ML estimates for real and hypothetical materials:

When a-Al$_{0.51}$Zn$_{0.32}$Sn$_{0.17}$O$_{x}$ is calculated with ML-r²SCAN+rVV10 (remark: a learned potential made the glass), the ⟨CN_cation⟩ is 4.68.